# Surrogate-model predictions for known or invented materials

| Crystal | Space group | Method | Unscreened plasma frequency [eV] |
|---|---|---|---|
| Al24BiPd8Y7 | P-1 | ML-r2SCAN | 2.81 |
| Au2Ca2In3Mg | Cm | ML-r2SCAN | 4.34 |
| BaPd2Sb2 | P4/nmm | ML-r2SCAN | 4.02 |
| Ca2Ir9Pd3Rh3Ta3 | R3m | ML-r2SCAN | 3.28 |
| La28Mg5Zr2 | P-6m2 | ML-r2SCAN | 1.75 |
| As3Au4BiLa2 | Cm | ML-r2SCAN | 2.23 |
| Ag4Cl5 | P-1 | ML-r²SCAN+rVV10 | 1.90 |
| CoMn8Sn | Fd-3m | ML-r2SCAN | 2.34 |
| Ag3Al5Au10Zn3 | I4mm | ML-r2SCAN | 6.34 |
| Ga3MnRh2 | P4/mmm | ML-r2SCAN | 3.90 |
| Ge3RhY2 | Pmm2 | ML-r2SCAN | 3.43 |
| Ce3Sc3Fe2B | P42/mcm | ML-r2SCAN | 2.03 |